crystal & space group & case & functional & surface energy [J/m2] \\
\hline
Re3AgSe4(110) slab & C2/m & - & ML-r2SCAN+rVV10 & 0.5 \\
ScGeF5 & Immm & (110) surface & ML-r2SCAN+rVV10 & 0.3 \\
BaZnSe2(101) slab & I-42d & - & ML-r²SCAN & 0.4 \\
Nb5Ir(100) slab & Cmmm & - & ML-r²SCAN & 2.5 \\
Na8Li(CN2)3(N3)3 & P4/mmm & (112) surface & ML-r²SCAN & 0.5 \\
CsKNb2Se3S3(11-1) slab & P2_1/c & - & ML-r2SCAN+rVV10 & 0.3 \\
U3Zr4N7(0001) slab & R3m & - & ML-r²SCAN & 2.0 \\
Zn6Ti3Te2O18(010) slab & Immm & - & ML-r²SCAN & 0.9 \\
Ti4NbB4(110) slab & I4/m & - & ML-r²SCAN & 2.8 \\
La2OS2 & Pnma & (101) surface & ML-r2SCAN+rVV10 & 0.8 \\
HfTi5B3(001) slab & C2/m & - & ML-r²SCAN & 2.4 \\
Zr7Ga(111) slab & I4/mmm & - & ML-r²SCAN & 1.8 \\
Cd3BeS4 & P-43m & (331) surface & ML-r2SCAN+rVV10 & 0.7 \\
Ga3Te & P4/nmm & (001) surface & ML-r²SCAN & 0.1 \\
Tb2Sc3TiAl2(11-21) slab & P-62m & - & ML-r²SCAN & 1.3 \\
Se2Cl2(001) slab & P2_1/c & - & ML-r2SCAN+rVV10 & 0.1 \\